Machine-learned estimates follow: all values approximate what the named method would give, and none is a calculation or measurement. Some random noise has been added.

Based on ML-r2SCAN+rVV10, the interfacial work of separation for Al(001) on rock salt-type MgO(001) with 5.1 atoms/nm² of P between them (remark: this method failed a lab check: a work of adhesion's change between two substrates) is estimated at 0.5 J/m2.
What does ML-r2SCAN give for the work of separation (relaxed, with the impurity staying on whichever surface gives the lower energy) of Ag(111) on rhenium diboride-type ReB2(11-20) with Mg at a coverage of 1 ML where the two meet (remark: not checked against measurements)? about 1.9 J/m².
Going by ML-r2SCAN, the relaxed separation work for CuZn(110) deposited over B impurities at 5.6e14 cm⁻² on Co2Si-type Ni2Si(210) (remark: not checked against measurements) should be 2.5 J/m².
Note on rhombohedral MoB2-type MoB2(01-12) coated with CoAl(110), with 6.2e14 atoms/cm² of P at the boundary (remark: this method has passed no lab check, and failed one on pairs that react): work of separation (relaxed, with the impurity staying on whichever surface gives the lower energy) with ML-r2SCAN+rVV10 is 2.6 J/m2.
For the CuPd(110)/rutile-type MgF2(101) interface after the addition of S at an areal density of 3.0 nm^-2 (remark: not checked against measurements), the relaxed separation work expected from ML-r2SCAN is 0.16 J/m2.
For the Sb(0001)/C-ended ζ-Fe2N-type W2C(110) stack with 12.5 atoms/nm² of Cr between the layers (remark: this method has passed no lab check, and failed one on pairs that react), ML-r2SCAN+rVV10 gives the relaxed film-substrate work of separation as 2.7 J/m2.
Based on ML-r2SCAN, the work of adhesion (energy per area to part the interface into relaxed surfaces, leaving the impurity where the energy is lower) for an overlayer of K(110) on Ni2Si(100) (Co2Si structure) with C at a dose of 1.2e15 cm^-2 at the buried interface (remark: not checked against measurements) is estimated at about 1.1 J/m2.
For reference, the ML-r2SCAN relaxed interfacial work of separation for the CoAl(110)/TaN(10-10) (tungsten carbide structure) interface with Si impurities at 4.0e14 cm⁻² (remark: not checked against measurements) is 0.9 J/m².
ML-r2SCAN predicts the relaxed separation energy per unit area for the W(110)/Pd2Si(10-11) (Fe2P structure) interface with 0.58 ML of P (remark: not checked against measurements) to be 1.7 J/m².
